Estimated by a model fitted to DFT

Q: What does ML-HSE06 give for a complex of Lu in place of one Hf atom and interstitial N in monoclinic HfO2 (remark: shallow levels aren't counted)?
A: The CBM-referenced depth of ε(-1/-2) is 2.82 eV.

Q: What does ML-predicted HSE give for yttrium substituting for silicon adjacent to a vanadium interstitial in hafnium silicate (I4_1/amd, No. 141) (remark: shallow levels aren't counted)?
A: The Ec − ε(3-/2-) is 0.11 eV.

Task: estimate the surrogate HSE06 result for In on the C site paired with N substituting for C in diamond (C) (remark: shallow levels aren't counted).
Answer: transition level below conduction band (-1/-2) 0.26 eV

Q: What does ML-estimated HSE06 give for the complex formed by a vanadium interstitial defect and chlorine substituting for carbon in 4H-carborundum (P6₃mc, hexagonal) (remark: shallow levels aren't counted)?
A: The acceptor level (0/−1) below Ec is 0.18 eV.

Q: What does ML-estimated HSE06 give for a complex of substitutional iron on the zinc sublattice and a vacancy on the gallium site in crystalline InGaZnO4, with Ga and Zn ordered in rows (remark: shallow levels aren't counted)?
A: The +1/-1 transition level relative to the CBM (downward) is 1.7 eV.

Q: What does estimated HSE06 give for F on O's site next to interstitial Cu in α-Al2O3 (R-3c) (remark: shallow levels aren't counted)?
A: The CBM-referenced depth of ε(+3/+2) is 5.84 eV.

Q: What does surrogate HSE06 give for an extra C atom between lattice sites as a nearest neighbour of Zn at a site normally held by Zr in HfZrO4 (Pc) (an ordered alloy) (remark: shallow levels aren't counted)?
A: The transition level below conduction band (+2/0) is 2.08 eV.

Q: What does ML-predicted HSE06 give for Cd on Al's site next to Hf on Al's site in wurtzite AlN (remark: shallow levels aren't counted)?
A: The energy of the +1/0 transition below the conduction band bottom is 5.16 eV.

Q: What does ML-HSE06 give for a nearest-neighbor pair of Te at an O site and Mg on the Zr site in baddeleyite (ZrO2) (remark: shallow levels aren't counted)?
A: The E_C − ε(0/-2) is 2.68 eV.

Task: estimate the ML-predicted HSE06 result for P at a site normally held by O immediately neighbouring an extra Ni atom between lattice sites in Cu2O (Pn-3m) (remark: shallow levels aren't counted).
Answer: distance of the +1/0 level below the conduction band 1.21 eV